# Learned estimates of DFT results

Compound & Theory & Remark & Conduction band discontinuity (insulator minus the semiconductor) [eV] \\
\hline
Si covered by a-Nb0.9Hf0.1O2.45 & ML-r2SCAN with hybrid band edges & a learned potential made the glass; this method failed a lab check & 0.2 \\
amorphous Nd2Ge2O7 on 4H-SiC & ML-r2SCAN with hybrid band edges & a learned potential made the glass; this method failed a lab check; 4f levels left out & 0.3 \\